Estimated by a model fitted to DFT

* cubic Y2O3, first-neighbour pair formed by Hf occupying one Y site and Lu at a site normally held by Y: estimated HSE06 (remark: shallow levels aren't counted) transition level above valence band (+1/0) 5.14 eV
* ZB InP, nearest-neighbour configuration of a single Ag atom replacing In and one Si atom in place of a host In atom: estimated HSE06 (remark: shallow levels aren't counted) (0/-1) level measured from the valence band maximum 0.35 eV
* 2H-AlN, Mo on Al's site next to interstitial Na: ML-estimated HSE06 (remark: shallow levels aren't counted) transition level above valence band (+2/+1) 2.68 eV
* monoclinic HfO2, vacancy of Hf next to interstitial Cu: ML-estimated HSE06 binding energy (positive if they attract) (Fermi level at mid-gap) 3.96 eV
* sinoite (Si2N2O), C-on-N substitution in the first coordination shell of Hf at a site normally held by Si: estimated HSE06 (remark: shallow levels aren't counted) transition level for 0/-1 relative to the VBM 2.51 eV
* Al2O3, Se_i in charge state +2, θ-phase: ML-estimated r2SCAN long-range migration barrier 0.65 eV
* silicon, extra F atom between lattice sites as a nearest neighbour of the Na_i defect: ML-estimated HSE06 (remark: shallow levels aren't counted) ε(+2/0) referenced to the valence band edge 0.32 eV
* rutile TiO2, W_Ti-H_i pair: estimated HSE06 (remark: shallow levels aren't counted) transition level for +3/+2 relative to the VBM 2.7 eV
* zinc-blende BAs, Cl replacing an As atom beside a Be atom occupying a B site: ML-estimated HSE06 (remark: shallow levels aren't counted) ε(0/-1) referenced to the valence band edge 1.64 eV
* β-Ga2O3, Cl atom occupying an O site next to I in place of one O atom: ML-HSE06 binding energy at E_F = the host's own trapped hole's level -0.6 eV
* wurtzite GaN, La on the Ga site paired with Zn on the Ga site: ML-HSE06 pair binding energy for a Fermi level at mid-gap 0.1 eV
* HfZrO4 (Pc), 1NN complex of Sr occupying one Zr site with the Ti_Hf substitutional defect, an ordered alloy: ML-estimated HSE06 binding energy of the pair in charge state -2 0.35 eV
* ZrO2, +2 state of diffusing Cr interstitials, monoclinic: surrogate HSE06 kinetic barrier to long-range diffusion 2.63 eV
* 4H-SiC, one S atom in place of a host C atom and As on the C sublattice side by side: surrogate HSE06 reaction energy gain for As_C(+1) + S_C(+1) → As_C–S_C(+2) -0.47 eV
* Pt, H interstitial, fcc: estimated r2SCAN diffusion barrier 0.61 eV
* wurtzite ZnO, Nb at a site normally held by Zn in the first coordination shell of Ge occupying one Zn site: ML-estimated HSE06 binding energy of the neutral pair 0.29 eV